Estimates for ideal, clean interfaces

Cmce Bi2TeO6(010) on I4/mcm AgAuF4(100) by surrogate r²SCAN+rVV10 => ideal work of separation (W_sep) 1.13 J m-2